Surrogate-model predictions for possibly hypothetical materials (not simulated directly)

ML-r2SCAN+rVV10 with HSE06 band edges gives C15 YPt<sub>2</sub> (111) deposited on GaSe (0001) (P6<sub>3</sub>/mmc) (remark: this method failed a lab check) a Schottky barrier height for electrons of 0.94 eV.

ML-r2SCAN+rVV10 with HSE06 band edges gives cubic Ca (111) deposited on monoclinic Y<sub>2</sub>SiO<sub>5</sub> (10-1) (remark: this method failed a lab check) a Schottky barrier height for electrons of 1.17 eV.

ML-r2SCAN+rVV10 with HSE06 band edges predicts that hexagonal YGa<sub>2</sub> (10-11) deposited on cubic CdS (110) (remark: this method failed a lab check) has a Schottky barrier height for electrons of -0.02 eV.

ML-r2SCAN+rVV10 with HSE06 band edges gives Im-3m Fe(111) on P63mc CdS(11-20) (remark: this method failed a lab check) a Schottky barrier height for electrons of 0.07 eV.

ML-r2SCAN+rVV10 with HSE06 band edges gives 1T-PtTe<sub>2</sub> (0001) deposited on cubic Cs<sub>2</sub>GeF<sub>6</sub> (111) (remark: this method failed a lab check) a Schottky barrier height for electrons of 3.58 eV.

ML-r2SCAN+rVV10 with HSE06 band edges gives hexagonal C (0001) deposited on cubic CsBr (100) (remark: this method failed a lab check) a Schottky barrier height for electrons of 3.59 eV.

ML-r2SCAN+rVV10 with HSE06 band edges gives bcc Cr (110) deposited on orthorhombic Sr<sub>2</sub>In<sub>2</sub>O<sub>5</sub> (100), fit 2 (remark: this method failed a lab check) a Schottky barrier height for electrons of 0.38 eV.

ML-r2SCAN+rVV10 with HSE06 band edges predicts that R-3m Bi(0001) on I4/mmm Na2HgO2(001) (remark: this method failed a lab check) has a Schottky barrier height for electrons of 1.69 eV.

ML-r2SCAN+rVV10 with HSE06 band edges predicts that tetragonal TiAl<sub>3</sub> (112) deposited on tetragonal SnO<sub>2</sub> (100), fit 3 (remark: this method failed a lab check) has a Schottky barrier height for electrons of -0.50 eV.

ML-r2SCAN+rVV10 with HSE06 band edges gives cubic Fe (110) deposited on rhombohedral CaCO<sub>3</sub> (0001) (remark: this method failed a lab check) a Schottky barrier height for electrons of 3.27 eV.

ML-r2SCAN+rVV10 with HSE06 band edges gives cubic NdSe (100) deposited on rhombohedral TlBiTe<sub>2</sub> (10-14) (remark: this method failed a lab check; 4f levels left out) a Schottky barrier height for electrons of -0.67 eV.

ML-r2SCAN+rVV10 with HSE06 band edges gives I4/mmm In(101) on F-43m SiC(110) (remark: this method failed a lab check) a Schottky barrier height for electrons of 0.62 eV.